Predictions of a model fitted to DFT for possibly hypothetical materials (not first-principles results).

| crystal | symmetry | case | functional | remark | transition level ε(+1/0) measured from the VBM [eV] |
|---|---|---|---|---|---|
| WSrBa<sub>2</sub>O<sub>6</sub> | R-3, no. 148 | lanthanum dopant on a barium site | ML-r²SCAN with HSE06 band edges | further charges may be stable | 3.8 |